Estimated by a model fitted to DFT

estimated r2SCAN+rVV10 predicts that Pnma K2SO4(100) on Pnna BiNbO4(010) has a separation work of 0.61 J m-2.